ML estimates for possibly hypothetical materials.

formula; symmetry; system; method; result
Al15Fe4Sn3W2Au3; P4/mmm, #123; -; ML-r2SCAN; energy of formation -0.17 eV/atom
BaAl2SiN4; Pc, #7; -; ML-DD-r2SCANH; estimated band gap 4.89 eV
Zr2Ni2Al; P4/mbm, #127; Al–Ni exchange defect, charge: 0; ML-r2SCAN; energy to exchange two nearby atoms 1.33 eV
La3YTe6; R-3, #148; -; ML-PBE0; electronic permittivity 6.68